# Surrogate-model predictions for possibly hypothetical materials (not calculations)

Li3LuAl3In9Bi4 [P2, No. 3] by ML-r²SCAN+rVV10 → C66 21.3 GPa
Sr3Al2Fe3Cu2Sn6 [Cmcm, No. 63] by ML-DFT-r2SCAN → C66 37.2 GPa
Ti2AuSn [P4/mmm, No. 123] by ML-DFT-r2SCAN → C66 72.3 GPa
CuAu3Zn6 [P21/m, No. 11] by ML-DFT-r2SCAN → C66 40.1 GPa
Sc11W [C2/m, No. 12] by ML-DFT-r2SCAN → C66 33.3 GPa
Y5MgCu4 [P4/mmm, No. 123] by ML-DFT-r2SCAN → C66 34.3 GPa
Cu3Ni9As4 [Cmmm] by ML-DFT-r2SCAN → C66 51.4 GPa
Ta4HfN4 [I4/m, No. 87] by ML-DFT-r2SCAN → C66 169.8 GPa
ZnGa2TeS3 [Cc, No. 9] by ML-DFT-r2SCAN → C66 31.0 GPa
V3SbO9 [Cc, No. 9] by ML-DFT-r2SCAN → C66 14.9 GPa
scandium thiophosphate [P21/c, No. 14] by ML-r²SCAN+rVV10 → C66 16.6 GPa
ScAg5P [P4/mmm, No. 123] by ML-DFT-r2SCAN → C66 32.8 GPa
Hf12TaCrGa3P4 [I-4m2, No. 119] by ML-DFT-r2SCAN → C66 104.1 GPa
Ca2Ni3RuB4 [Pm, No. 6] by ML-DFT-r2SCAN → C66 87.2 GPa
Ba2Cu3AgAs4 [P-4m2, No. 115] by ML-DFT-r2SCAN → C66 32.9 GPa
Mn2Zn2Sn [C2/m, No. 12] by ML-DFT-r2SCAN → C66 47.9 GPa
Y5Co5Rh [Cmcm, No. 63] by ML-DFT-r2SCAN → C66 32.4 GPa
Y3Be2HgSb3 [Cm, No. 8] by ML-DFT-r2SCAN → C66 49.5 GPa
YPb2 [P21212, No. 18] by ML-DFT-r2SCAN → C66 29.7 GPa
W2CrF7 [C2/c, No. 15] by ML-r²SCAN+U → C66 15.2 GPa
RaAgAuGeS4 [C2] by ML-r²SCAN+rVV10 → C66 16.1 GPa
V2SiSb3 [P-4m2] by ML-DFT-r2SCAN → C66 108.5 GPa
Sc2HfIr3 [P4/mmm] by ML-DFT-r2SCAN → C66 82.7 GPa
Ti6ZnGa [P4/mmm, No. 123] by ML-DFT-r2SCAN → C66 82.6 GPa